Values estimated by a neural network for materials that may not exist:

We ran ML-r2SCAN on trigonal Cu2RaS4Sn (space group P3121) and found that its phonon free energy Fph(50 K) is 30.5 meV/atom.

When monoclinic CuF4Na (space group P21/c) is calculated with ML-r2SCAN, the phonon free energy Fph(50 K) is 51.7 meV/atom.

We ran ML-r2SCAN+rVV10 on monoclinic CrPSSe3 (space group C2/m) and found that its phonon free energy Fph(50 K) is 39.5 meV/atom.

When rhombohedral AgAsHgI5 (space group R3) is calculated with ML-r2SCAN+rVV10, the phonon free energy Fph(50 K) is 10.7 meV/atom.

When monoclinic Cs2F6LiMn (space group C2/m) is calculated with ML-r2SCAN+U, the phonon free energy Fph(50 K) is 41.4 meV/atom.

We ran ML-r2SCAN on triclinic Ac2In6Ru3Si3Zr3 (space group P1) and found that its phonon free energy Fph(50 K) is 27.8 meV/atom.

When tetragonal Co4Ge7Zr4 (space group I4/mmm) is calculated with ML-r2SCAN, the phonon free energy Fph(50 K) is 34.9 meV/atom.

We ran ML-r2SCAN+U on SrNiF4 (space group Cmcm) and found that its phonon free energy Fph(50 K) is 46.1 meV/atom.

We ran ML-r2SCAN on rhombohedral HO3V (space group R-3) and found that its phonon free energy Fph(50 K) is 121.4 meV/atom.

We ran ML-r2SCAN on Bi3O4Br (space group C2/c) and found that its phonon free energy Fph(50 K) is 42.7 meV/atom.

We ran ML-r2SCAN+U on hexagonal CoFe4In3O12 (space group P63/mmc) and found that its phonon free energy Fph(50 K) is 65.4 meV/atom.

We ran ML-r2SCAN on cubic Mg8N4Se (space group F-43m) and found that its phonon free energy Fph(50 K) is 60.3 meV/atom.

When orthorhombic HfSe (space group Pnma) is calculated with ML-r2SCAN, the phonon free energy Fph(50 K) is 27.0 meV/atom.

We ran ML-r2SCAN on DyBiV2O8 (space group I-4m2) and found that its phonon free energy Fph(50 K) is 67.7 meV/atom.

When orthorhombic In2MgSe3Te (space group Pmm2) is calculated with ML-r2SCAN+rVV10, the phonon free energy Fph(50 K) is 25.1 meV/atom.

We ran ML-r2SCAN on RbNaTiO3 (space group C2/c) and found that its phonon free energy Fph(50 K) is 57.4 meV/atom.

When monoclinic GaIrO6Sr2 (space group P21/c) is calculated with ML-r2SCAN, the phonon free energy Fph(50 K) is 56.9 meV/atom.

When tetragonal K2O12SrV4 (space group P4/nbm) is calculated with ML-r2SCAN, the phonon free energy Fph(50 K) is 68.5 meV/atom.

We ran ML-r2SCAN on hexagonal HfMgN2 (space group P63/mmc) and found that its phonon free energy Fph(50 K) is 68.5 meV/atom.

We ran ML-r2SCAN on monoclinic BFN2Zr (space group P21/m) and found that its phonon free energy Fph(50 K) is 95.2 meV/atom.

We ran ML-r2SCAN on triclinic O32Os14SnTi (space group P-1) and found that its phonon free energy Fph(50 K) is 73.0 meV/atom.

We ran ML-r2SCAN on monoclinic Ag7Sb4Se14Y3 (space group C2) and found that its phonon free energy Fph(50 K) is 18.1 meV/atom.

We ran ML-r2SCAN+rVV10 on monoclinic Al2Li2S2Se6SiZn2 (space group P21/c) and found that its phonon free energy Fph(50 K) is 39.9 meV/atom.

We ran ML-r2SCAN on orthorhombic Ba3F10Hf (space group Cmcm) and found that its phonon free energy Fph(50 K) is 42.3 meV/atom.

We ran ML-r2SCAN+rVV10 on Tl6SBr4 (space group P4/mnc) and found that its phonon free energy Fph(50 K) is 9.4 meV/atom.

We ran ML-r2SCAN on monoclinic Ag2Cr2S6Sn (space group C2/m) and found that its phonon free energy Fph(50 K) is 39.1 meV/atom.

When monoclinic PZT 50/50 (Pb2ZrTiO6) (space group Cc) is calculated with ML-r2SCAN, the phonon free energy Fph(50 K) is 53.2 meV/atom.

When orthorhombic CaHf2N4Zr (space group Imma) is calculated with ML-r2SCAN, the phonon free energy Fph(50 K) is 62.2 meV/atom.

We ran ML-r2SCAN+rVV10 on Cs2KI3 (space group Pnma) and found that its phonon free energy Fph(50 K) is 9.0 meV/atom.

We ran ML-r2SCAN on rhombohedral F3K3O3Te (space group R3) and found that its phonon free energy Fph(50 K) is 49.4 meV/atom.

When monoclinic CrCuS4 (space group P2/m) is calculated with ML-r2SCAN+rVV10, the phonon free energy Fph(50 K) is 45.0 meV/atom.

When triclinic BaIn6O12W (space group P-1) is calculated with ML-r2SCAN+U, the phonon free energy Fph(50 K) is 57.4 meV/atom.